Estimates, from a fitted model

For each compound: ML-estimated fundamental band gap [eV]; ML-estimated highest zone-center phonon frequency [cm^-1]; ML-estimated Debye temperature Θ_D [K]; ML-estimated compression modulus [GPa]; ML-estimated ΔH_f [eV/atom]
molybdenum trisulphide (MoS₃), 1.55 550 277 35.5 -0.64
NdLuO₃, 5.43 620 401 159 -3.8
Mn0.95Ni0.05O2, 1.03 760 636 177 -1.8
DyHS, 2.50 880 377 98 -1.7
Bi₄S₃O₃, 1.23 470 208 68 -0.8
NaYGeO₄, 5.26 810 436 89 -2.8
Sr₀.₄Ba₁.₆I₂O, 4.28 340 138 24.8 -2.5
Rb₀.₉Cs₀.₁Br, 6.87 99 133 14.1 -2.0